According to ML-r2SCAN+rVV10 with HSE06 band edges, Fm-3m HoN(100) on F-43m GaAs(111)B (remark: 4f levels left out) has an Ev(HoN) - Ev(GaAs) of -0.68 eV.

According to ML-r2SCAN+rVV10 with HSE06 band edges, R-3m Bi2Te3(0001) on P-4m2 CdZnTe2(001) [zincblende (100)] has an Ev(Bi₂Te₃) - Ev(CdZnTe₂) of -0.77 eV.

At the ML-r2SCAN+rVV10 with HSE06 band edges level, cubic Cs₂PbCl₆(110) on top of orthorhombic AgCuS(010) shows an Ev(Cs₂PbCl₆) - Ev(AgCuS) of -1.96 eV.

According to ML-r2SCAN+rVV10 with HSE06 band edges, orthorhombic AlInN₂(100) [wurtzite (11-20)] on top of cubic GaAs(111)B has an Ev(AlInN₂) - Ev(GaAs) of -0.95 eV.

According to ML-r2SCAN+rVV10 with HSE06 band edges, C2/m ZnV2O6(201) on Ibam SiS2(100) has an Ev(ZnV₂O₆) - Ev(SiS₂) of -1.99 eV.

According to ML-r2SCAN+rVV10 with HSE06 band edges, wurtz-stannite Cu₂ZnSiS₄(010) on top of trigonal MgAl₂C₂(101̄1) has an Ev(Cu₂ZnSiS₄) - Ev(MgAl₂C₂) of -1.25 eV.

At the ML-r2SCAN+rVV10 with HSE06 band edges level, monoclinic BiO₂(111) on top of cubic MgSe(100) shows an Ev(BiO₂) - Ev(MgSe) of -1.57 eV.

At the ML-r2SCAN+rVV10 with HSE06 band edges level, Pnnm FeAs2(010) on P-43m Cu3VSe4(110) shows an Ev(FeAs₂) - Ev(Cu₃VSe₄) of -0.26 eV.

According to ML-r2SCAN+rVV10 with HSE06 band edges, cubic Ba₂MgWO₆(111) on top of rhombohedral InSe(0001) has an Ev(Ba₂MgWO₆) - Ev(InSe) of 0.35 eV.

At the ML-r2SCAN+rVV10 with HSE06 band edges level, rhombohedral CuAlO₂(011̄2) on top of tetragonal FeGa₃(001) shows an Ev(CuAlO₂) - Ev(FeGa₃) of -1.51 eV.

At the ML-r2SCAN+rVV10 with HSE06 band edges level, tetragonal Ca₂ZnN₂(001) on top of rhombohedral CsICl₂(123̄2) shows an Ev(Ca₂ZnN₂) - Ev(CsICl₂) of 2.13 eV.

At the ML-r2SCAN+rVV10 with HSE06 band edges level, cubic LiBr(100) on top of trigonal SiO₂(011̄1) shows an Ev(LiBr) - Ev(SiO₂) of 2.26 eV.